A fitted model's guesses for real and hypothetical materials

With ML-DFT-r2SCAN, we obtain for a neutral vacant Se site in Hf2SbSe6 (C2/m) (in the selenium-rich limit) an energy of formation of 1.15 eV.
With ML-DFT-r2SCAN, we obtain for amorphous Ge83Ta17 oxide (remark: a learned potential made the glass) an estimated band gap including tail states of 3.88 eV.